Approximate values from a learned model (not first-principles results).

SmTaON$_{2}$ (samarium tantalum oxynitride) (space group Pmn2$_{1}$, orthorhombic)
functional: ML-DFT (r2SCAN)
effective mass of holes: 1.15 m₀

amorphous Ge$_{9}$As$_{19}$Se$_{72}$
functional: ML-hybrid DFT (HSE06)
remark: a learned potential made the glass
predicted energy gap excluding band tails: 2.29 eV

Mg$_{2}$CuSn(212) surface (space group P4/mmm, tetragonal)
functional: ML-DFT (r2SCAN)
surface formation energy: 0.63 J m⁻²

β-In$_{0.25}$Ga$_{1.75}$O$_{3}$/β-AlIn$_{0.25}$Ga$_{0.75}$O$_{3}$ heterojunction grown on β-In$_{0.25}$Ga$_{1.75}$O$_{3}$($\bar{2}$01)
functional: an ML model of a dielectric-dependent hybrid+SOC
remark: this method failed a lab check
conduction band discontinuity ΔE$_{c}$ (positive if higher in β-AlIn$_{0.25}$Ga$_{0.75}$O$_{3}$): 0.63 eV

CsSmGeS4 (space group P212121)
functional: ML-r²SCAN and r²SCAN+rVV10
optical dielectric constant: 4.47

monolayer GeS on Fe(110)
functional: ML-r²SCAN+rVV10 with HSE06 band edges
remark: this method failed a lab check
barrier height Φ$_{Bn}$: 1.09 eV

ZrTiPt$_{2}$Si$_{2}$ (space group Pm, monoclinic)
functional: ML-DFT (r2SCAN)
effective mass of holes: 1.04 m₀

CeGeBO$_{5}$ (space group P3$_{1}$, trigonal)
functional: ML-r²SCAN+U
predicted VBM–CBM gap: 1.81 eV

BiMgCo$_{3}$O$_{8}$ (space group R$\bar{3}$m, rhombohedral)
functional: ML-r²SCAN+U
modulus of rigidity (G): 75 GPa

KHgAuSe$_{2}$ (space group Cmme, orthorhombic)
functional: ML-r²SCAN+rVV10
effective mass of holes: 0.61 m₀

P6/mmm AlB2(10-12) on I-42d CdSnP2(110)
functional: ML-r²SCAN+rVV10 with HSE06 band edges
remark: this method failed a lab check
barrier height Φ$_{Bn}$: 0.25 eV

SrMgB12 (space group I-4)
functional: ML-DFT (r2SCAN)
r2SCAN high-frequency relative permittivity: 9.4

cubic Ir(100) on orthorhombic CaSc$_{2}$O$_{4}$(100)
functional: ML-r²SCAN+rVV10
remark: this method failed a lab check
work of separation W$_{sep}$: 1.32 J m⁻²

orthorhombic Ag$_{3}$PS$_{4}$(100) on hexagonal Ta$_{4}$AlC$_{3}$(0001)
functional: ML-r²SCAN+rVV10
remark: this method failed a lab check
work of separation W$_{sep}$: 2.95 J m⁻²

amorphous Mg$_{20}$Te$_{80}$
functional: ML-r²SCAN with HSE06's shift
remark: a learned potential made the glass; this method failed a lab check
predicted E$_{Tauc}$: 0.87 eV

LiTlSe2 (space group I-42d)
functional: ML-DFT (r2SCAN)
direction-averaged coefficient of linear thermal expansion (CLTE) at room temperature: 11.6 10⁻⁶/K

1L ZrSe$_{3}$ contacted by Ag(111)
functional: ML-r²SCAN+rVV10 with HSE06 band edges
remark: this method failed a lab check
barrier height Φ$_{Bn}$: 0.32 eV

Cs3Rb2Fe10Ag5Cl40 (space group Pban)
functional: ML-r²SCAN+U+rVV10
predicted VBM–CBM gap: 1.47 eV

V$_{2}$WO$_{8}$ (space group Cm, monoclinic)
functional: ML-DFT (r2SCAN)
r2SCAN high-frequency relative permittivity: 5.57

AgZn2InSe4 (space group Cm), interstitial Ag
functional: an ML model of the study of a defect (r²SCAN+rVV10, against HSE06's band edges)
remark: further charges may be stable
E$_{form}$ (mid-gap Fermi level, growth conditions favoring the defect): 0.87 eV

Sc$_{2}$Ti$_{6}$WN$_{9}$ (space group R3m, rhombohedral), point defect $\mathrm{Va_{N}}^{×}$, N-rich
functional: ML-DFT (r2SCAN)
defect formation enthalpy ΔH$_{f}$: 0.92 eV

Cs$_{2}$RbKV$_{2}$O$_{7}$(011) surface (space group C2/m, monoclinic)
functional: ML-DFT (r2SCAN)
VBM depth below vacuum: 4.75 eV

Sc$_{2}$Si$_{2}$O$_{7}$ (scandium disilicate) (space group P4$_{1}$2$_{1}$2, tetragonal), point defect $\mathrm{Li_{i}}$
functional: an ML model of the study of a defect (r²SCAN, against HSE06's band edges, with one trapped carrier's self-interaction removed)
remark: further charges may be stable
E$_{form}$ (mid-gap Fermi level, growth conditions favoring the defect): 0.22 eV

TiPdGe/c-BN(110) Schottky contact
functional: ML-r²SCAN with HSE06 band edges
remark: this method failed a lab check
barrier height Φ$_{Bn}$: 3.09 eV